These calculated values have been blurred a little, so none is exact

Crystal, Symmetry, System, Method, Remark, Result
HfO2, Pca21, Ti on Hf's site next to interstitial H, approximate hybrid DFT (HSE06), -, binding energy (positive if they attract) (between neutral defects) 2.16 eV
monoclinic ZrO2, P21/c, Cl on O's site next to a vacancy of O, approximate hybrid DFT (HSE06), -, transition level above valence band (+1/0) 4.77 eV
alpha-quartz SiO2, P3_221, nearest-neighbor Sn_{Si}–Mg_{Si} pair, approximate hybrid DFT (HSE06), -, binding energy (positive if they attract) (Fermi level at mid-gap) 0.16 eV
SnO, P4/nmm, "Ta migration by the interstitial mechanism, tetragonal, charge +3", approximate DFT (r2SCAN), "r2SCAN's barrier changed by +0.70 eV from the smaller supercell to the larger, so it may not be converged in the cell's size", migration barrier (within the (0 0 1) plane) 2.03 eV
2H-AlN, -, nearest-neighbor Ca_{Al}–B_{Al} pair, approximate hybrid DFT (HSE06), -, binding energy (positive if they attract) (Fermi level at the conduction band's bottom) 0.33 eV
diamond cubic Si, Fd-3m, nearest-neighbor V_{Si}–V_{Si} pair, approximate hybrid DFT (HSE06), at or just beyond a band edge in HSE06, transition level above valence band (+2/+1) 0.18 eV
zincblende GaAs, F-43m, nearest-neighbor Ga_{As}–Be_{Ga} pair, approximate hybrid DFT (HSE06), -, binding energy (positive if they attract) (between neutral defects) 1.1 eV
SnO2, P42/mnm, "Mn migration by the interstitial mechanism, rutile, charge +3, unpaired electrons: 4", approximate DFT (r2SCAN), -, migration barrier (along [0 0 1]) 0.41 eV
zinc-blende ZnS, F-43m, Al on Zn's site next to a vacancy of S, approximate hybrid DFT (HSE06), -, binding energy (positive if they attract) (Al_Zn(+1) + v_S(+2) → Al_Zn–v_S(+3)) -1.58 eV
corundum (Al2O3), -, nearest-neighbor Ga_{Al}–C_{Al} pair, approximate hybrid DFT (HSE06), -, binding energy (positive if they attract) (between neutral defects) -0.11 eV
beta-Ga2O3, C2/m, nearest-neighbor S_{O}–C_{O} pair, approximate hybrid DFT (HSE06), C_O–S_O(+6) may not be converged; C_O–S_O(+4) may not be converged; the host may rearrange around C_O–S_O(+4); the host may rearrange around C_O–S_O(+6), transition level above valence band (+6/+4) 1.59 eV
4H-SiC, -, nearest-neighbor Cl_{C}–B_{Si} pair, approximate hybrid DFT (HSE06), -, transition level above valence band (0/-1) 2.82 eV